# Approximate values from a learned model (not calculations)

Q: What does ML-DFT-r2SCAN give for the (100) face of MgB₄O₇ (Cmcm) (from the bulk band edges)?
A: The valence band maximum below the vacuum level is 10.03 eV.

Q: What does ML-r2SCAN+rVV10 give for Rb₉Ba₈Y₆Sb₇Te₂₀ (P2)?
A: The electron effective mass is 0.49 m0.

Task: estimate the ML-DFT-r2SCAN result for a neutral N vacancy in Ga5C3N (I41/acd) (N-rich).
Answer: defect formation energy 2.31 eV

Q: What does ML-r2SCAN+U give for the Ir_Mg–Mg_Ir double antisite in MgIr₂(PO₄)₂ (P1) (charge: 0)?
A: The total energy change on exchanging the positions of two nearby atoms is 1.08 eV.

Q: What does ML-DFT-r2SCAN give for Tm₃GaCo₂ (P4/mmm)?
A: The heat of formation is -0.39 eV/atom.

Task: estimate the ML-DFT-r2SCAN result for Ba₆Sr₄Mg₉Zr₆Al₅ (P6̄m2).
Answer: modulus of elasticity in shear 17.2 GPa

Task: estimate the ML-DFT (LDA) result for Y₂Hf₁₄SiN₂₂ (Pnma).
Answer: modulus of elasticity in shear 124 GPa

Q: What does ML-DFT-r2SCAN give for LaZnCu2Rh2 (Cm)?
A: The heat of formation is -0.40 eV/atom.

Task: estimate the ML-DFT-r2SCAN result for Rb₈Ce₃VO₁₈ (R3̄).
Answer: predicted band gap 1.57 eV

Task: estimate the ML-r2SCAN+rVV10 with HSE06 band edges result for cubic Pt (111) deposited on cubic Y₃Al₅O₁₂ (110) (remark: this method failed a lab check).
Answer: electron barrier height 3.30 eV

Q: What does ML-r2SCAN with HSE06 band edges give for the PdTe/Ge (001) interface (remark: this method failed a lab check)?
A: The electron barrier height is 0.67 eV.

Task: estimate the ML-r2SCAN+rVV10 with HSE06 band edges result for the cubic NaI (100)/monoclinic Cu₂SiS₃ (010) interface, coincidence cell 2.
Answer: valence band offset of NaI with respect to Cu₂SiS₃ -0.97 eV

Task: estimate the ML-DFT-HSE06 result for a substitutional Cr impurity at the Al site in AgCuAl₂S₄ (Pc) (remark: further charges may be stable).
Answer: charge-state transition level (0/-) referenced to the VBM 1.55 eV

Task: estimate the ML-DFT-r2SCAN result for the (010) face of LiCaLaTeO₆ (Pc).
Answer: specific surface energy 1.09 J/m2

Q: What does ML-DFT-r2SCAN give for CsK4ReO6 (P-4m2) (temperature: 300)?
A: The average LTC at 300 K excluding isotope scattering, from r2SCAN Boltzmann transport calculations is 1.07 W/mK.

Task: estimate the ML-r2SCAN with HSE06's shift result for a-Si₀.₅₆B₀.₂₉P₀.₁₅O₁.₉₃ (remark: a learned potential made the glass; this method failed a lab check).
Answer: predicted optical gap E_opt from Tauc extrapolation 7.98 eV

Task: estimate the ML-r2SCAN+D3 result for a-As₀.₃₅Te₀.₃₁Ge₀.₁₇S₀.₁Sb₀.₀₇ (remark: a learned potential made the glass).
Answer: form. energy 0.05 eV/atom

Task: estimate the ML-DFT-r2SCAN result for a neutral La vacancy in LaCrHg (P-62m) (La-rich).
Answer: defect formation energy 2.64 eV

Task: estimate the ML-DFT-r2SCAN result for Y₂Hf₃Co₃Cu₂Sn₂Sb₃ (R3m).
Answer: bulk modulus 117 GPa

Task: estimate the ML-HSE06 + SOC result for Al0.375Ga0.625N/In0.125Al0.875N on Al0.8125Ga0.1875N(10−10) (remark: this method failed a lab check).
Answer: valence band offset of Al₀.₃₇₅Ga₀.₆₂₅N with respect to In₀.₁₂₅Al₀.₈₇₅N 0.20 eV

Task: estimate the ML-DFT-r2SCAN result for the Ir₂P/3C-SiC (001) interface.
Answer: interfacial energy γ 0.84 J/m2

Task: estimate the ML-DFT-r2SCAN result for the (130) face of ScTi₂Si₆ (Cmcm).
Answer: specific surface energy 1.66 J/m2

Task: estimate the ML-DFT-HSE06 result for Ni₂FeTaO₆ (R3).
Answer: predicted band gap 3.42 eV

Task: estimate the ML-DFT-HSE06 result for In₄La₃Al₃O₁₂N₂ (P6̄m2).
Answer: predicted band gap 2.52 eV

Task: estimate the ML-DFT-HSE06 result for V3NiRu2 (Cmmm).
Answer: predicted band gap 0.00 eV

Q: What does ML-DFT-r2SCAN give for Mg₂Co₃Ni (R3̄m)?
A: The predicted band gap is 0.00 eV.

Task: estimate the ML-r2SCAN+rVV10 with HSE06 band edges result for a 1T-TaS₂ contact to single-layer GeS (remark: this method failed a lab check).
Answer: electron barrier height 1.94 eV

Task: estimate the ML-DFT-r2SCAN result for MgAl2SiO6 (P2/c).
Answer: electron effective mass 0.43 m0

Task: estimate the ML-DFT-r2SCAN result for B and S on each other's sites in B2S (P-3m1) (charge: 0).
Answer: total energy change on exchanging the positions of two nearby atoms 2.71 eV

Q: What does ML-DFT-r2SCAN give for NiIn2TiO6 (R3)?
A: The static εr is 17.9.

Task: estimate the ML-HSE06 + SOC result for In0.375Ga0.625As/In0.75Al0.25P on GaSb(001) (remark: this method failed a lab check).
Answer: valence band offset of In₀.₃₇₅Ga₀.₆₂₅As with respect to In₀.₇₅Al₀.₂₅P 0.47 eV

Task: estimate the ML model of a dielectric-dependent hybrid + SOC result for PbHf0.5Sn0.5O3/SrHfO3 on Sr0.5Ca0.5ZrO3(001) (remark: this method failed a lab check).
Answer: valence band offset of PbHf₀.₅Sn₀.₅O₃ with respect to SrHfO₃ 1.06 eV